formula	theory	remark	valence offset (film less substrate) [eV]
α-Cr<sub>2</sub>O<sub>3</sub>(01-12)/hexagonal CuGaO<sub>2</sub>(10-10) heterojunction	ML-r2SCAN+rVV10 with HSE06 band edges	-	-1.13
orthorhombic Ag<sub>3</sub>PS<sub>4</sub>(010)/rhombohedral Al<sub>2</sub>O<sub>3</sub>(0001) heterojunction	ML-r2SCAN+rVV10 with HSE06 band edges	-	1.48
cubic KCl(100)/tetragonal GeO<sub>2</sub>(100) heterojunction, coincidence cell 2	ML-r2SCAN+rVV10 with HSE06 band edges	-	1.67
I41/a CaMoO4(001) on P21/c NdCuS2(001)	ML-r2SCAN+rVV10 with HSE06 band edges	4f levels left out	-3.29
rock-salt LiF(100)/monoclinic AlWO<sub>4</sub>(20-1) heterojunction	ML-r2SCAN+rVV10 with HSE06 band edges	-	-2.58
trigonal BeF<sub>2</sub>(10-11)/cubic SrSe(100) heterojunction	ML-r2SCAN+rVV10 with HSE06 band edges	-	-6.26
Pc Ag2ZnSiS4(010) on F-43m InP(111)A, fit 2	ML-r2SCAN+rVV10 with HSE06 band edges	-	-0.85
cubic KBr(110)/α-Cr<sub>2</sub>O<sub>3</sub>(10-11) heterojunction, coincidence cell 2	ML-r2SCAN+rVV10 with HSE06 band edges	-	-0.79
rhombohedral KPrO<sub>2</sub>(0001)/tetragonal SiS<sub>2</sub>(100) heterojunction, coincidence cell 2	ML-r2SCAN+rVV10 with HSE06 band edges	4f levels left out	1.73
4H SiC(11-20)/tetragonal K<sub>2</sub>PdCl<sub>4</sub>(001) heterojunction	ML-r2SCAN+rVV10 with HSE06 band edges	-	0.18
tetragonal SmSF(001)/monoclinic YTaO<sub>4</sub>(001) heterojunction	ML-r2SCAN+rVV10 with HSE06 band edges	4f levels left out	1.90
cubic TiCoSb(110)/orthorhombic RbO(011) heterojunction	ML-r2SCAN+rVV10 with HSE06 band edges	-	0.20
P-3m1 CaMg2Bi2(0001) on R-3 CaSnF6(11-20)	ML-r2SCAN+rVV10 with HSE06 band edges	-	7.04
tetragonal Ba<sub>2</sub>ZrO<sub>4</sub>(001)/rhombohedral Al<sub>2</sub>O<sub>3</sub>(01-12) heterojunction, coincidence cell 3	ML-r2SCAN+rVV10 with HSE06 band edges	-	0.18
triclinic HfZrO<sub>4</sub>(101) [baddeleyite (-101)]/cubic GaAs(111)A heterojunction, coincidence cell 2	ML-r2SCAN+rVV10 with HSE06 band edges	-	-3.55
F-43m BP(110) on Pm-3m KMgH3(110)	ML-r2SCAN+rVV10 with HSE06 band edges	-	2.14